formula	functional	unrelaxed work of separation W_sep [J m-2]
purple plague (111)–1L-BiOBr interface	ML-r2SCAN+rVV10	0.33